Q: What does ML-r2SCAN with HSE06's shift give for amorphous Te55Ba40Al5 oxide (remark: a learned potential made the glass; this method failed a lab check)?
A: The predicted Tauc gap is 3.81 eV.

Task: estimate the ML-r2SCAN meta-GGA result for AgZnFe4Te8 (F-43m) (remark: without LO-TO splitting).
Answer: highest zone-center phonon frequency 220 cm-1

Task: estimate the ML-r2SCAN meta-GGA result for Th3Bi (P4/nmm).
Answer: formation energy -0.32 eV/atom

Task: estimate the ML-HSE06 hybrid DFT result for the (001) surface plane of LiLaOSe (P4/nmm) (from the bulk band edges).
Answer: ionization energy 5.33 eV

Task: estimate the ML-r2SCAN meta-GGA result for SrMgNiH4 (P213).
Answer: shear modulus 31.9 GPa

Task: estimate the ML-r2SCAN meta-GGA result for a neutral S vacancy in NiMn3S6 (P-31c) (S-rich).
Answer: formation energy 1.45 eV

Q: What does ML-r2SCAN meta-GGA give for Ca3MnFeSn4N6 (P212121)?
A: The mean electron effective mass is 1.24 m_e.

Task: estimate the ML-HSE06 + spin-orbit coupling result for the GaSb–Al0.3125Ga0.6875Sb heterointerface on GaAs(110) (remark: this method failed a lab check).
Answer: electron barrier from the first layer into the second 0.00 eV

Task: estimate the ML-HSE06 hybrid DFT result for C7H5CuN4S (P21/c).
Answer: predicted band gap 2.39 eV

Q: What does ML-r2SCAN meta-GGA give for Fr2Al2HgPbO8 (Pbcm)?
A: The predicted band gap is 1.32 eV.

Q: What does ML-r2SCAN+rVV10 give for cubic LuS(100) covered by M-fergusonite PrNbO4(010) (remark: this method failed a lab check)?
A: The work of separation is 1.40 J/m².

Q: What does ML-r2SCAN meta-GGA give for SrZnZr2N4 (Cmcm)?
A: The formation energy is -1.37 eV/atom.

Task: estimate the ML-r2SCAN meta-GGA result for La2ScIn2Ni6Ge (Pmmn).
Answer: formation energy -0.47 eV/atom

Q: What does ML-r2SCAN+rVV10 with HSE06 band edges give for a film of B35 CoSn(0001) on trigonal HfS2(0001) (remark: this method failed a lab check)?
A: The electron barrier is 0.29 eV.

Q: What does ML-r2SCAN meta-GGA give for an isolated Sn solute atom in bcc Mo?
A: The heat of solution from its element is 0.58 eV.

Task: estimate the ML-r2SCAN meta-GGA result for CuIn2Ru2O7 (P6/mmm).
Answer: predicted band gap 0.00 eV

Q: What does ML-r2SCAN meta-GGA give for a neutral vacancy on the Mo sublattice (VMo) in HfMoC2 (P4/mmm) (in the molybdenum-rich limit)?
A: The formation energy is 2.26 eV.

Q: What does ML-r2SCAN+rVV10 with HSE06 band edges give for the orthorhombic Ba2ZnAs2(010)/trigonal SrMg2Sb2(0001) heterointerface?
A: The valence offset (film less substrate) is -0.07 eV.

Q: What does ML-r2SCAN and r2SCAN+rVV10 give for BaYAgSe2Te (Cmcm)?
A: The electronic permittivity is 6.92.

Q: What does ML-r2SCAN with HSE06's shift give for non-crystalline Ti0.78Ta0.11La0.11O2 (remark: a learned potential made the glass; this method failed a lab check)?
A: The predicted Tauc gap is 4.12 eV.

Q: What does ML-r2SCAN meta-GGA give for ordered Al0.5In0.5Zn2PN4 (P-1) (temperature: 300 K)?
A: The isotopically pure lattice thermal conductivity is 22.5 W/(m K).

Q: What does ML-RPBE give for the (110) surface plane of Fr2Li7Re2Br17 (I-4)?
A: The adsorption energy of OH by RPBE is 0.74 eV.

Q: What does ML-r2SCAN meta-GGA give for CuTaS3 (Pnma)?
A: The static dielectric constant is 20.0.

Q: What does ML-r2SCAN meta-GGA give for AlMo/a-HfO2, with 2 O/nm² at the interface (remark: a learned potential made the glass)?
A: The unrelaxed work of separation is 2.74 J/m².